Predictions of a model fitted to DFT for possibly hypothetical materials (not first-principles results)

ML-r²SCAN+rVV10 with HSE06 band edges run on Ru (10-11)/YScO3 (110) Schottky contact (remark: this method failed a lab check) finished: n-type SBH = 3.07 eV
ML-r²SCAN+rVV10 with HSE06 band edges run on tetragonal MoO2 (100)/Sr2NI (10-14) Schottky contact (remark: this method failed a lab check) finished: n-type SBH = 2.43 eV
ML-r²SCAN+rVV10 with HSE06 band edges run on Pm-3m LaPb3(111) on P63mc AlN(0001)B, fit 3 (remark: this method failed a lab check) finished: n-type SBH = 2.67 eV
ML-r²SCAN+rVV10 with HSE06 band edges run on CoPt (001)/ZnO (11-20) Schottky contact (remark: this method failed a lab check) finished: n-type SBH = 0.11 eV
ML-r²SCAN+rVV10 with HSE06 band edges run on ZrS (001)/InGaN2 (100) [wurtzite (11-20)] Schottky contact (remark: this method failed a lab check) finished: n-type SBH = -0.27 eV
ML-r²SCAN+rVV10 with HSE06 band edges run on PdSb2 (110)/AlNbO4 (110) Schottky contact (remark: this method failed a lab check) finished: n-type SBH = 1.34 eV
ML-r²SCAN+rVV10 with HSE06 band edges run on P63/mcm Hf5Si3(10-10) on I-42d MgGeAs2(100) (remark: this method failed a lab check) finished: n-type SBH = 0.80 eV
ML-r²SCAN+rVV10 with HSE06 band edges run on Ru7B3 (0001)/CdCl2 (0001) Schottky contact (remark: this method failed a lab check) finished: n-type SBH = 0.34 eV
ML-r²SCAN+rVV10 with HSE06 band edges run on I41md NbP(001) on P4/nmm BaHfN2(001) (remark: this method failed a lab check) finished: n-type SBH = 0.22 eV
ML-r²SCAN+rVV10 with HSE06 band edges run on monoclinic MoO2 (10-1)/YNbO4 (22-1) Schottky contact (remark: this method failed a lab check) finished: n-type SBH = 1.85 eV
ML-r²SCAN+rVV10 with HSE06 band edges run on hexagonal La (0001)/CsS (101) Schottky contact (remark: this method failed a lab check) finished: n-type SBH = 0.57 eV
ML-r²SCAN+rVV10 with HSE06 band edges run on P-3m1 Co2AlSi2(0001) on C2/m Al2O3(100) (remark: this method failed a lab check) finished: n-type SBH = 2.83 eV
ML-r²SCAN+rVV10 with HSE06 band edges run on Ni3Si (100)/SrSnO3 (001) Schottky contact (remark: this method failed a lab check) finished: n-type SBH = 0.20 eV
ML-r²SCAN+rVV10 with HSE06 band edges run on LaH2 (111)/Cu2CdSiTe4 (110) Schottky contact (remark: this method failed a lab check) finished: n-type SBH = 0.28 eV
ML-r²SCAN+rVV10 with HSE06 band edges run on CuSe2 (010)/SrF2 (111) Schottky contact (remark: this method failed a lab check) finished: n-type SBH = 4.86 eV
ML-r²SCAN+rVV10 with HSE06 band edges run on HfSiS (001)/ScAl3N4 (010) [wurtzite (11-20)] Schottky contact (remark: this method failed a lab check) finished: n-type SBH = 3.17 eV
ML-r²SCAN+rVV10 with HSE06 band edges run on NbP (101)/ScAuSn (110) Schottky contact (remark: this method failed a lab check) finished: n-type SBH = 0.22 eV
ML-r²SCAN+rVV10 with HSE06 band edges run on Ta2C (10-10)/Ba5Ta4O15 (0001) Schottky contact (remark: this method failed a lab check) finished: n-type SBH = 0.29 eV
ML-r²SCAN+rVV10 with HSE06 band edges run on ZrSi2 (010)/SrN6 (011) Schottky contact (remark: this method failed a lab check) finished: n-type SBH = 1.44 eV
ML-r²SCAN+rVV10 with HSE06 band edges run on VH2 (110)/cubic CdS (110) Schottky contact (remark: this method failed a lab check) finished: n-type SBH = 0.13 eV
ML-r²SCAN+rVV10 with HSE06 band edges run on TiTe2 (0001)/Bi2Te3 (0001) Schottky contact (remark: this method failed a lab check) finished: n-type SBH = -0.25 eV
ML-r²SCAN+rVV10 with HSE06 band edges run on Pmmn Cu3Sn(001) on P-4m2 Si3Ge(112) [diamond structure (110)] (remark: this method failed a lab check) finished: n-type SBH = 0.44 eV
ML-r²SCAN+rVV10 with HSE06 band edges run on SrAg5 (0001)/CuAlSe2 (101) Schottky contact (remark: this method failed a lab check) finished: n-type SBH = 1.05 eV
ML-r²SCAN+rVV10 with HSE06 band edges run on Pnma IrSi(101) on C2/c SnNb2O6(001) (remark: this method failed a lab check) finished: n-type SBH = 0.62 eV
ML-r²SCAN+rVV10 with HSE06 band edges run on Ta2C (0001)/LiTaO3 (11-20) Schottky contact (remark: this method failed a lab check) finished: n-type SBH = 0.91 eV
ML-r²SCAN+rVV10 with HSE06 band edges run on Pm-3m CoGa(111) on P42/mnm MgNb2O6(101) (remark: this method failed a lab check) finished: n-type SBH = 0.48 eV
ML-r²SCAN+rVV10 with HSE06 band edges run on RuAl (100)/GaSb (110) Schottky contact (remark: this method failed a lab check) finished: n-type SBH = 0.49 eV
ML-r²SCAN+rVV10 with HSE06 band edges run on NbRu (111)/SrSnO3 (001) Schottky contact (remark: this method failed a lab check) finished: n-type SBH = -0.10 eV
ML-r²SCAN+rVV10 with HSE06 band edges run on Ta (110)/Sr3P2O8 (0001) Schottky contact (remark: this method failed a lab check) finished: n-type SBH = 2.77 eV
ML-r²SCAN+rVV10 with HSE06 band edges run on Fm-3m Au(110) on P-3m1 Er2O2Se(0001) (remark: this method failed a lab check; 4f levels left out) finished: n-type SBH = 2.12 eV
ML-r²SCAN+rVV10 with HSE06 band edges run on bcc W (100)/BaSnF6 (01-12) Schottky contact (remark: this method failed a lab check) finished: n-type SBH = 0.98 eV
ML-r²SCAN+rVV10 with HSE06 band edges run on ZrN (100)/Si2N2O (110) Schottky contact (remark: this method failed a lab check) finished: n-type SBH = 3.29 eV